Surrogate-model predictions (not calculations).

[ML-r2SCAN+rVV10 with HSE06 band edges] Sc(0001) deposited on CaMoO4(112): barrier height ΦBn = 0.6 eV
[an ML model of the study of a defect (r2SCAN, against HSE06's band edges)] BaCu2Se2 (Pnma), H interstitial (remark: further charges may be stable): E_f(defect) at EF = (EV + EC)/2 for the most favorable chemical potentials = 1.9 eV